Estimated by a model fitted to DFT

crystal; system; method; remark; result
sinoite (Si2N2O); vacancy on the N sublattice adjacent to Se occupying one O site; ML-estimated HSE06; shallow levels aren't counted; +2/+1 transition level relative to the CBM (downward) 6.26 eV
zinc-blende ZnS; Ag_Zn-O_i pair; estimated HSE06; shallow levels aren't counted; distance of the +1/0 level below the conduction band 3.15 eV
zinc-blende GaSb; nearest-neighbor pair of interstitial N and Mg in place of one Ga atom; ML-predicted HSE06; shallow levels aren't counted; ε(0/-2) measured down from the conduction band edge 0.26 eV
α-quartz GeO2; niobium atom occupying a germanium site next to sulfur on the oxygen site; estimated HSE06; shallow levels aren't counted; charge transition level (+3/+1) below the conduction band minimum 4.42 eV